Estimates, from a fitted model

Columns: ML-estimated Debye temperature θ_D [kelvin]; ML-estimated energy of formation [eV/at.]; ML-estimated volume per atom [Å³]; ML-estimated melting point T_m [K]
Ba2RuNbO6 is 436, -2.7, 13.32, 2143
monoclinic Sc7Se8 (C2/m) is 338, -1.9, 21.0, 2106
CeCo2Si1.2Ge0.8 is 377, -0.70, 15.91, 1694
LaCo6Ge6 is 458, -0.37, 14.21, 1436
SeFe2 is 259, -0.20, 14.73, 1171
GdCoAs is 287, -0.9, 18.45, 1689
LaAsAu3 is 165, -0.66, 20.9, 1326
Mn2AlC is 589, -0.20, 11.31, 1621
Zr0.8Nb0.2Cr2 is 405, -0.03, 15.24, 1904
MoW2O9 is 369, -2.1, 13.83, 1414
InGePd5 is 290, -0.50, 15.61, 1404
Sr2CuTe0.9Cr0.1O6 is 391, -2.2, 12.47, 1653
hexagonal Ti0.95In0.05 (P6_3/mmc) is 389, -0.06, 17.70, 1700
Na5Pb2O6 is 333, -1.5, 13.83, 1216
MoPOSbCl6 is 158, -1.1, 26.2, 452
V4Pd20Te is 289, -0.20, 14.73, 1453